Compound, Symmetry, Functional, Elastic tensor component C12 [GPa]
SrNpIn2As2, Cmcm, ML-r2SCAN, 27
B4 Mo3 O2 Ti1, "C2/m, No. 12", ML-r2SCAN, 156